Machine-learning estimates, not calculations

Q: What does ML-HSE06 give for tin migration by the interstitial mechanism in LiTaO3 [R3c] (rhombohedral, charge 0)?
A: The migration energy is 0.96 eV.